Surrogate-model predictions

cubic PtAl (100) deposited on trigonal ZrTe2 (0001) | ML-predicted r2SCAN+rVV10 | work of separation 0.86 J/m2
hexagonal FeSn (10-10) deposited on cubic TiIr3 (111) | ML-predicted r2SCAN+rVV10 | work of separation 3.59 J/m2
Al (111)–YF3 (010) (β-YF3 type) interface | ML-predicted r2SCAN+rVV10 (remark: this method failed a lab check: a work of adhesion's change between two substrates) | work of separation 0.26 J/m2
Fm-3m LaH2(111) on P63/mmc Re(0001) | ML-predicted r2SCAN+rVV10 | work of separation 2.72 J/m2
hexagonal WC (11-20) deposited on rhombohedral ZnSnF6 (01-12) | ML-predicted r2SCAN+rVV10 (remark: this method failed a lab check: work of separation) | work of separation 1.33 J/m2
rock-salt HgPo (110) deposited on rhombohedral KErS2 (10-14) | ML-predicted r2SCAN+rVV10 (remark: this method failed a lab check: work of separation) | work of separation 0.61 J/m2
orthorhombic TiGe2 (111) deposited on tetragonal YSi2 (103) | ML-predicted r2SCAN+rVV10 | work of separation 1.59 J/m2
C40 TaGe2 (10-10) deposited on tetragonal Ti4O5 (101) | ML-predicted r2SCAN+rVV10 | work of separation 3.12 J/m2
orthorhombic BaCl2 (001) deposited on cubic CdTe (111)B | ML-predicted r2SCAN+rVV10 | work of separation 0.53 J/m2
C15 YRh2 (111) deposited on C15 NdMg2 (111) | ML-predicted r2SCAN+rVV10 | work of separation 2.92 J/m2
rock-salt InTe (100) deposited on orthorhombic In4Te3 (010) | ML-predicted r2SCAN+rVV10 (remark: this method failed a lab check: work of separation) | work of separation 0.32 J/m2
trigonal ZrTe2 (0001) deposited on hexagonal ZrB2 (11-20) | ML-predicted r2SCAN+rVV10 | work of separation 1.03 J/m2
P-AuBr (001) deposited on tetragonal BaTiO3 (100) | ML-predicted r2SCAN+rVV10 | work of separation 0.49 J/m2
pyrite-type PdAs2 (111) deposited on chalcopyrite-type CuPN2 (100) | ML-predicted r2SCAN+rVV10 (remark: this method failed a lab check: work of separation) | work of separation 2.09 J/m2
hexagonal Sm (0001) deposited on hexagonal Ti5Si3 (0001) | ML-predicted r2SCAN+rVV10 | work of separation 2.86 J/m2
cubic FeRh (110) deposited on hexagonal MoSe2 (0001) | ML-predicted r2SCAN+rVV10 (remark: this method failed a lab check: work of separation) | work of separation 1.03 J/m2